# A fitted model's guesses for possibly hypothetical materials

Task: estimate the ML-hybrid DFT (HSE06) result for Tl2Ni(CN)4 (P21/c).
Answer: ion-clamped dielectric constant 3.7

Q: What does ML-DFT (r2SCAN) give for the Ir(In) alloy at 600 K?
A: The segregation free energy at grain boundaries (ΔF_seg) is -0.8 eV.

Task: estimate the ML-hybrid DFT (HSE06) result for Gd_Sc in Sc2S3 (scandium(III) sulfide) (P-1) (remark: further charges may be stable; 4f levels left out).
Answer: (+/0) donor level above the valence band 0.0 eV

Q: What does ML-r²SCAN+rVV10 give for HfO2(011) [Pbca] on hexagonal NiAs(10-10) (remark: this method failed a lab check)?
A: The ideal work of separation is 0.9 J/m².